Estimates, from a fitted model

Each compound, then its ML-estimated band gap [eV]
H8S2Br2O5 is 5.4
Nd2Se3O9 is 4.5
Ba2GdInS5 is 2.9
RbHoSiS4 is 3.6
PbZr0.09Ti0.91O3 is 3.7
LiBeSb0.02As0.98 is 1.6
Ag5AsS4Cl2 is 2.1
SrNbPO2 is 1.1
Sr3GeCe0.08Sb1.92Se8 is 1.2
HPrMo2O8 is 3.7
Ag8SiSe6 is 1.1
Gd0.75Bi0.25Cu3O6H6Cl3 is 2.6
Tl2I6O is 1.1
Al3Zn2Cu3S8 is 3.2
Rb3SeI0.42Cl0.58 is 3.1
Sr2YSbO6 is 4.1
Mg2Ge0.47Si0.53 is 0.75
Hf3Re2N5Cl11 is 1.9
BaBi2O4 is 3.0
BeSnN2 is 2.6
Mg0.02In0.98C is 1.4
Y3GaSe6 is 2.0
Sb0.14Bi0.86SeI is 1.3
BSb0.7P0.3 is 1.6